Estimates for ideal, clean interfaces

cubic LaNi₂(100)/cubic HfW₂(110) junction | surrogate r2SCAN+rVV10 | ideal work of separation 4.03 J m-2
cubic LaRh₂(111)/rhombohedral PdCoO₂(0001) junction | surrogate r2SCAN+rVV10 | ideal work of separation 4.16 J m-2
D03 Fe₃Si(110)/tetragonal Sm₂O₂Te(103) junction | surrogate r2SCAN+rVV10 (remark: this method failed a lab check: work of separation) | ideal work of separation 1.63 J m-2
hexagonal TaSi₂(0001)/α2-Ti₃Al(0001) junction | surrogate r2SCAN+rVV10 | ideal work of separation 4.96 J m-2
TiN(001) on a ScB₂(101̄1) substrate | surrogate r2SCAN+rVV10 (remark: this method has passed no lab check, and failed one on pairs that react) | ideal work of separation 2.06 J m-2
cubic VH₂(110)/cubic SrMg(100) junction | surrogate r2SCAN+rVV10 | ideal work of separation 2.05 J m-2
cubic GaN(110)/chalcopyrite AgInTe₂(110) junction | surrogate r2SCAN+rVV10 | ideal work of separation 0.95 J m-2
R-3m LiPb(11-20) on Pmc21 InGaN2(010) [wurtzite (10-10)] | surrogate r2SCAN+rVV10 (remark: this method failed a lab check: work of separation) | ideal work of separation 1.5 J m-2
P63/mmc Mg(0001) on P3121 IrGe4(0001) | surrogate r2SCAN+rVV10 | ideal work of separation 2.05 J m-2
Fm-3m Ir(110) on Fd-3m NdPt2(110) | surrogate r2SCAN+rVV10 | ideal work of separation 4.7 J m-2
tetragonal Ga₂AsP(100) [zincblende (110)]/rhombohedral InF₃(011̄2) junction | surrogate r2SCAN+rVV10 | ideal work of separation 0.99 J m-2
P63/mmc CuS(0001) on Fm-3m K2Te(111) | surrogate r2SCAN+rVV10 (remark: this method failed a lab check: work of separation) | ideal work of separation 0.42 J m-2
CuAu(101) on a LiNbO₃(112̄0) substrate | surrogate r2SCAN+rVV10 (remark: this method failed a lab check: a work of adhesion's change between two substrates) | ideal work of separation 1.05 J m-2
orthorhombic BaSiO₃(001)/rhombohedral MgCN₂(112̄0) junction | surrogate r2SCAN+rVV10 | ideal work of separation 0.9 J m-2
Al(111) on a Ti-terminated PbTiO₃(100) substrate | surrogate r2SCAN+rVV10 (remark: this method failed a lab check: a work of adhesion's change between two substrates) | ideal work of separation 1.27 J m-2
cubic YB₆(110)/hexagonal Cr₂AlC(101̄0) junction | surrogate r2SCAN+rVV10 | ideal work of separation 2.35 J m-2